Machine-learning estimates, not calculations

4H-SiC, Br_Si substitutional defect adjacent to the S_C substitutional defect / surrogate HSE06 / binding energy of the complex formed via Br_Si(0) + S_C(+2) → Br_Si–S_C(+2) 1.04 eV
wurtzite AlN (P63mc), single Ti atom replacing Al with the Sn-on-Al substitution as its nearest neighbour / ML-HSE06 / reaction energy gain for Sn_Al(-1) + Ti_Al(0) → Sn_Al–Ti_Al(-1) 0.7 eV